In place of calculations or measurements, all entries below give a machine-learned model's estimate of what the named method would yield. Some random noise has been added.

If surrogate HSE06 is used for the nearest-neighbour pair of Ru on the Si sublattice and Pd at a site normally held by Ge in SiGe (remark: all defects neutral), the resulting pairwise binding energy is 0.1 eV.
Surrogate HSE06 predicts the binding energy of the added interstitial for an interstitial O atom held at the S4V complex in silicon (remark: all defects neutral) to be 1.38 eV.
[surrogate HSE06] The binding energy (drop in energy from two distant neutral defects to one neutral pair) for Si containing Co on a host lattice site and an extra C atom between lattice sites as nearest neighbours is 2.1 eV.
For reference, the surrogate HSE06 pair dissociation energy (energy needed to split the neutral pair into isolated neutral defects) for a defect pair in SiGe, ordered as zinc blende (the real alloy is random) with an interstitial Ta atom next to the B-on-Si substitution is about 1.60 eV.
System: Si containing interstitial Mn attached to a single NV defect; functional: surrogate HSE06; interstitial detachment energy (cost of moving the added interstitial far from the cluster, all species neutral): 2.7 eV.
For the binding energy (neutral pair relative to its separate neutral parts, positive if bound) for a pair of adjacent defects in SiGe (F-43m) comprising substitutional Cd on the Si site and one Ta atom in an interstitial position, the surrogate HSE06 value is about 1.67 eV.
Density functional theory with surrogate HSE06 puts the complex binding energy (sum of the two neutral formation energies minus that of the neutral pair) for Si (Fd-3m) with interstitial Na sitting right next to Co at an interstitial site at 1.1 eV.
Turning to the nearest-neighbour pair of an interstitial Hf atom and Zr on a host lattice site in germanium (remark: all defects neutral), the surrogate HSE06 pairwise binding energy amounts to 1.84 eV.
Surrogate HSE06 | a substitutional Mg atom in the first coordination shell of Bi occupying one Ge site in Ge (Fd-3m) | pair binding strength (energy by which the neutral pair lies below its separate neutral constituents) | 1.7 eV
[surrogate HSE06] The pairing energy (isolated neutral defects minus neutral pair, positive if bound) for SiGe, ordered as zinc blende (the real alloy is random) containing the Pt-on-Ge substitution and Re on the Ge sublattice as nearest neighbours is 0.10 eV.
When a single N interstitial next to the Co-on-Si substitution in SiGe is treated with surrogate HSE06, the neutral binding energy (referenced to the two isolated neutral defects, positive if pairing is favoured) is 1.44 eV.
The value we adopt for the surrogate HSE06 defect-pair binding energy of Y on the Si sublattice in the first coordination shell of substitutional Mn on the Ge site in SiGe, ordered as zinc blende (the real alloy is random) (remark: all defects neutral) is 1.7 eV.
This section concerns germanium containing one Ta atom in an interstitial position attached to a vacancy with three Mg on neighbouring lattice sites, whose interstitial detachment energy (cost of moving the added interstitial far from the cluster, all species neutral) in surrogate HSE06 is about 2.7 eV.
